{"formula": "Cs2TlSb", "sg": "#225", "xc": "ML-r²SCAN+rVV10", "ε(0)": 21}
{"formula": "NaMgF3 (001) on top of CuBSe2 (101)", "xc": "ML-r²SCAN+rVV10", "remark": "this method failed a lab check", "interfacial work of separation [J/m²]": 0.5}
{"formula": "(102)-oriented Ag4ZrS4 surface", "sg": "#121", "xc": "ML-r²SCAN", "surface energy σ [J/m²]": 0.3}
{"formula": "U3FeCo12", "sg": "#229", "xc": "ML-r²SCAN", "predicted band gap [eV]": 0.0}
{"formula": "GaAs0.25Sb0.75/In0.1875Al0.625Ga0.1875As0.4375Sb0.5625 on InAs(001)", "xc": "ML-HSE06 + SOC", "remark": "this method failed a lab check", "barrier height for electrons going from GaAs0.25Sb0.75 to In0.1875Al0.625Ga0.1875As0.4375Sb0.5625 [eV]": 0.5}
{"formula": "CoPt3P4", "sg": "#62", "xc": "ML-r²SCAN", "incompressibility [GPa]": 184}
{"formula": "Tl4Sc3CeS8", "sg": "R-3m", "xc": "ML-r²SCAN+rVV10", "electron effective mass [m_e]": 1.0}
{"formula": "(001)-oriented Ta5Sn4Ga surface", "sg": "#123", "xc": "ML-r²SCAN", "electron work function [eV]": 4.7}